These calculated values have been blurred a little, so none is exact

| Crystal | Symmetry | Case | Method | Remark | Position of the -2/-3 level above the VBM [eV] |
|---|---|---|---|---|---|
| alpha-Al2O3 | R-3c | one C atom in place of a host O atom with one Ca atom in place of a host Al atom as its nearest neighbour | approximate HSE06 | C_O–Ca_Al(-3) has rearranged away from the named sites | 5.27 |